Approximate values: calculated results with some random noise added.

The approximate hybrid DFT (HSE06) functional places the (-2/-3) thermodynamic transition level above the valence band edge for the F–C complex (FO–CO) in HZO (HfZrO4) (Pc, ordered mixed crystal) at 5.48 eV.
For reference, the approximate DFT (r2SCAN) (0/-1) thermodynamic transition level above the valence band edge for the vacancy–Al complex (VSi–AlSi) in 4H-silicon carbide (remark: Al_Si–v_Si(0) can rearrange into a lower defect; Al_Si–v_Si(-1) can rearrange into a lower defect; Al_Si–v_Si can rearrange into a lower defect) is 0.22 eV.
Turning to Si on Al's site next to Zr on Al's site in alpha-Al2O3 (R-3c), the approximate DFT (r2SCAN) (+2/0) thermodynamic transition level above the valence band edge amounts to 4.82 eV.
If approximate hybrid DFT (HSE06) is used for the O–Sn complex (O_i–Sn_Hf) in monoclinic hafnium oxide (P21/c) (remark: the host may rearrange around Sn_Hf–O_i(-4)), the resulting (-2/-4) thermodynamic transition level above the valence band edge is 4.6 eV.
Approximate PBE0 puts the (0/-2) thermodynamic transition level above the valence band edge for the Mg–F complex (MgAl–FO) in alpha-alumina at 8.6 eV.
Density functional theory with approximate DFT (r2SCAN) puts the (+5/+3) thermodynamic transition level above the valence band edge for the Y–S complex (YHf–SO) in baddeleyite-type hafnium oxide (remark: the host may rearrange around S_O–Y_Hf(+5); S_O–Y_Hf(+5) may not be converged; a level of S_O–Y_Hf may be missing) at about -0.07 eV.
Note that the approximate hybrid DFT (HSE06) (+2/+1) thermodynamic transition level above the valence band edge for Te on Si's site next to interstitial C in diamond cubic Si (Fd-3m) (remark: the host may rearrange around Te_Si–C_i(+1)) is 0.6 eV.
This section concerns the Mg–Mg complex (MgAl–MgAl) in rhombohedral lanthanum aluminate (R-3c) (remark: the host may rearrange around Mg_Al–Mg_Al(0)), whose (0/-2) thermodynamic transition level above the valence band edge in approximate PBE0 is about 0.89 eV.
The approximate hybrid DFT (HSE06) functional places the (0/-1) thermodynamic transition level above the valence band edge for the Ti–N complex (TiMg–NO) in periclase (magnesium oxide) at 6.0 eV.
Density functional theory with approximate DFT (r2SCAN) puts the (0/-2) thermodynamic transition level above the valence band edge for Mg on Hf's site next to Ti on Hf's site in monoclinic HfO2 (P21/c) at 0.4 eV.
At the approximate DFT (r2SCAN) level, the (-3/-4) thermodynamic transition level above the valence band edge for the Ti–C complex (TiSi–CSi) in beta-silicon nitride (remark: some electrons of C_Si–Ti_Si(-4) may be the host's own; C_Si–Ti_Si(-4) may not be converged) is about 4.20 eV.
Approximate PBE0 | the W–N complex (WHf–NO) in HZO (HfZrO4) (Pc, ordered mixed crystal) (remark: some electrons of N_O–W_Hf(-4) may be the host's own; some electrons of N_O–W_Hf(-5) may be the host's own; N_O–W_Hf(-5) may not be converged; a level of N_O–W_Hf may be missing) | (-4/-5) thermodynamic transition level above the valence band edge | about 5.61 eV
Within the approximate DFT (r2SCAN) approximation, the (+1/0) thermodynamic transition level above the valence band edge for the Zr–S complex (ZrSi–SO) in alpha-quartz silica takes the value 1.2 eV.
Method: approximate DFT (r2SCAN); property: (+1/0) thermodynamic transition level above the valence band edge; structure: Sc on Hf's site in HfO2 (Pca21) (remark: the host may rearrange around Sc_Hf(+1)); value: about -0.22 eV.
The approximate hybrid DFT (HSE06) functional places the (0/-2) thermodynamic transition level above the valence band edge for the H–Mg complex (H_i–Mg_B) in hexagonal boron nitride at about 5.10 eV.
The approximate DFT (r2SCAN) value of the (+1/0) thermodynamic transition level above the valence band edge for the Y–W complex (YZr–WHf) in HZO (HfZrO4) (Pc, ordered mixed crystal) is 2.64 eV.
For the (+1/0) thermodynamic transition level above the valence band edge of the S–Cd complex (SN–CdGa) in wurtzite gallium nitride, approximate DFT (r2SCAN) yields -0.40 eV.
